A fitted model's guesses for possibly hypothetical materials (not calculations):

At the ML-r2SCAN+rVV10 with HSE06 band edges level, F-43m GaAs(110) on Fm-3m CdO(100) shows a valence offset (film less substrate) of 1.59 eV.
According to ML-r2SCAN+rVV10 with HSE06 band edges, R-3m Ba2NF(10-14) on P-4m2 AlInP2(100) [zincblende (110)], fit 2 has a valence offset (film less substrate) of 0.29 eV.